These calculated values have been blurred a little, so none is exact

With approximate HSE06, we obtain for Cl on O's site next to Zn on Ga's site in beta-Ga2O3 [C2/m] a binding energy of the complex for neutral defects (> 0 is attractive) of 4.15 eV. With approximate HSE06, we obtain for substitutional Sc on the Al site paired with a vacancy on the N sublattice (Sc_Al–V_N) in aluminum nitride (AlN) a binding energy of the complex for p-type limit, EF = Ev (> 0 is attractive) of 0.24 eV. With approximate HSE06, we obtain for substitutional N on the O site paired with a vacancy on the Al sublattice (N_O–V_Al) in theta-alumina (remark: N_O–v_Al can rearrange into a lower defect) a binding energy of the complex for neutral defects (> 0 is attractive) of 2.98 eV. Calculations on substitutional Mg on the Ti site paired with substitutional N on the O site (Mg_Ti–N_O) in anatase (titanium dioxide) with approximate HSE06 (remark: Mg_Ti–N_O(+5) has rearranged away from the named sites; Mg_Ti–N_O(+5) may not be converged; the host may rearrange around N_O(+7); N_O(+7) may not be converged) yield a binding energy of the complex for (Mg_Ti–N_O)^{5+} formed from Mg_Ti^{2-} + N_O^{7+} (> 0 is attractive) of 2.73 eV. With approximate HSE06, we obtain for substitutional Al on the Si site paired with Li at an interstitial site (Al_Si–Li_i) in quartz (silica) [P3_221, No. 154] a binding energy of the complex for EF = Ev + Eg/2 (> 0 is attractive) of 1.51 eV. Calculations on a C-on-Si antisite paired with substitutional F on the C site (C_Si–F_C) in 4H-silicon carbide with approximate HSE06 yield a binding energy of the complex for (C_Si–F_C)^{2+} formed from C_Si^{0} + F_C^{2+} (> 0 is attractive) of 2.19 eV. Calculations on substitutional Ta on the Hf site paired with substitutional Y on the Hf site (Ta_Hf–Y_Hf) in monoclinic hafnium oxide with approximate HSE06 yield a binding energy of the complex for neutral defects (> 0 is attractive) of 4.21 eV. Calculations on W on In's site next to Zn on Ga's site in InGaZnO4 [P2/m] (an ordered alloy) with approximate HSE06 (remark: W_In(+3) may not be converged) yield a binding energy of the complex for (W_In–Zn_Ga)^{2+} formed from W_In^{3+} + Zn_Ga^{-} (> 0 is attractive) of 1.23 eV.